Machine-learning estimates, not calculations

Q: What does surrogate HSE06 give for the Mg_Zr-Sn_Si pair in zircon, ZrSiO4?
A: The binding energy of the +1 complex is 0.55 eV.

Task: estimate the ML-estimated HSE06 result for a complex of a single Li interstitial and the F_O substitutional defect at nearest-neighbour separation in α-Al2O3.
Answer: binding energy of the -2 complex 1.27 eV

Task: estimate the surrogate HSE06 result for the Se_O substitutional defect immediately neighbouring the C_O substitutional defect in β-Ga2O3.
Answer: binding energy associated with C_O(+4) + Se_O(0) → C_O–Se_O(+4) -0.12 eV

Task: estimate the surrogate HSE06 result for the Hf_Al-V_As pair in zinc-blende AlAs.
Answer: stabilization energy of the pair in Hf_Al(+1) + v_As(+1) → Hf_Al–v_As(+2) 0.25 eV

Q: What does estimated HSE06 give for a nearest-neighbor pair of a vacant In site and a Ge atom occupying an In site in crystalline InGaZnO4, with Ga and Zn ordered in rows?
A: The binding energy in the neutral charge state is 2.2 eV.

Task: estimate the surrogate HSE06 result for a B_i interstitial next to a Co atom at an interstitial site in hexagonal BN.
Answer: Fermi-level-dependent binding energy at the conduction band's bottom 2.84 eV

Q: What does ML-predicted HSE06 give for the Ni interstitial and substitutional N on the C site side by side in diamond?
A: The binding energy for all-neutral constituents is 2.05 eV.

Q: What does ML-estimated HSE06 give for Mg substituting for Ga paired with a K interstitial in wurtzite GaN (space group P63mc)?
A: The binding energy (positive if they attract) (between neutral defects) is 3.74 eV.